The following values are all machine-learning estimates of the named functional's results, rather than calculations or measurements. Some random noise has been added.

In this work, the binding energy (neutral defects, positive if bound) for H on Ge's site next to interstitial Ni in zinc-blende SiGe (F-43m, an ordered alloy) at the ML-estimated DFT-HSE06 level is 3.3 eV.
[ML-estimated DFT-HSE06] The overall binding energy for the Te2InV complex in diamond-cubic germanium (Fd-3m, #227) (remark: all defects neutral) is 5.6 eV.
The short answer is that the ML-estimated DFT-HSE06 E_bind for neutral pair from neutral constituents (positive means attraction) for a Fe substitutional adjacent to interstitial vanadium in diamond cubic Si (Fd-3m, cubic) is about 2.9 eV.
The ML-estimated DFT-HSE06 result for the trapping energy (energy released when the neutral cluster binds one more neutral interstitial) of an interstitial O atom trapped by a dopant-vacancy complex of composition Zn2V in diamond cubic Si (Fd-3m) is 3.0 eV.
Note that the ML-estimated DFT-HSE06 binding energy (positive if they attract) (between neutral defects) for the Cu-Ag pair (Cu_i–Ag_Si) in diamond cubic silicon (Fd-3m) is 1.6 eV.
For a system consisting of the complex formed by a Cr-for-Si substitution and a Fe-for-Si substitution in zinc-blende Si0.5Ge0.5 (modeled as an ordered alloy), the ML-estimated DFT-HSE06 association energy for neutral defects (> 0 is attractive) is 0.64 eV.
The pair binding energy (neutral defects, positive = bound) that ML-estimated DFT-HSE06 assigns to a Re<sub>Ge</sub>-H<sub>i</sub> pair in Ge is about 2.6 eV.
Within ML-estimated DFT-HSE06, the total neutral-cluster binding energy for the S2ZnV cluster in diamond cubic silicon (Fd-3m, #227) comes to 7.01 eV.
Question: For Ag on Si's site next to Ga on Si's site in diamond cubic Si (Fd-3m), what is the binding energy for neutral pair from neutral constituents (isolated defects minus complex) in ML-estimated DFT-HSE06? Answer: about 0.5 eV.
When the dopant-decorated vacancy Be2TeV in diamond-cubic germanium is treated with ML-estimated DFT-HSE06, the vacancy-dopant cluster binding energy (amount by which the neutral cluster lies below all its isolated neutral parts) is 4.0 eV.
